# Output of a DFT surrogate for known or invented materials (not first-principles results)

a-SiO2–Pb3Al interface by ML-DFT-r2SCAN (remark: a learned potential made the glass; this method failed a lab check) -> effective metal work function 3.9 eV
amorphous Ti0.51La0.31Nb0.1Al0.08O1.855 by ML-DFT-r2SCAN (remark: a learned potential made the glass) -> static dielectric constant 25